Surrogate-model predictions

* La(001) coating on Ta-terminated Ta2N(10−11): ML-r2SCAN+rVV10 (remark: this method has passed no lab check, and failed one on pairs that react) W_sep 3.22 J m-2
* SrMg(110)/ZnSe(100): ML-r2SCAN+rVV10 (remark: this method failed a lab check: work of separation) W_sep 1.5 J m-2
* Co(0001) coating on WC-terminated W2C(110): ML-r2SCAN+rVV10 (remark: this method has passed no lab check, and failed one on pairs that react) W_sep 4.29 J m-2
* CuAl2(101)/hexagonal NbN(10-12): ML-r2SCAN+rVV10 W_sep 3.29 J m-2
* TaRu(101)/BeTe(110): ML-r2SCAN+rVV10 (remark: this method failed a lab check: work of separation) W_sep 1.74 J m-2
* TaN(10-10) (P-62m)/WB2(0001): ML-r2SCAN+rVV10 W_sep 5.28 J m-2
* Yb(111)/t-ZrO2(101): ML-r2SCAN+rVV10 (remark: this method failed a lab check: work of separation) W_sep 1.52 J m-2
* NiSi(111)/LaS(100): ML-r2SCAN+rVV10 W_sep 2.11 J m-2
* MnIr(112)/Ti3AlC2(0001): ML-r2SCAN+rVV10 W_sep 4.57 J m-2
* Na3OCl(110)/As2Se3(010): ML-r2SCAN+rVV10 W_sep 0.55 J m-2
* Ta2Se(001)/LuS(100): ML-r2SCAN+rVV10 W_sep 0.8 J m-2
* Pd(001) on RhSi(001) (FeSi structure): ML-r2SCAN+rVV10 (remark: this method has passed no lab check, and failed one on pairs that react) W_sep 3.54 J m-2